Estimated by a model fitted to DFT

ML-r2SCAN+rVV10 predicts that P4/nmm TaMoN (001) on an I4/mmm Dy₂O₂Te (101) substrate (remark: this method failed a lab check: work of separation) has an ideal work of separation of 1.14 J/m².
ML-r2SCAN+rVV10 predicts that I41md TaP(103) on Pbam Y4C5(010) has an ideal work of separation of 2.37 J/m².